Crystal	Space group	Method	Remark	Result
Rb2SrCeB6S13	P2/m	ML-DFT-r2SCAN	-	hole effective mass mh* 2.9 mₑ
1L PbI2 supported on Ag(100)	-	ML-r2SCAN+rVV10 with HSE06 band edges	this method failed a lab check	barrier height ΦBn -0.2 eV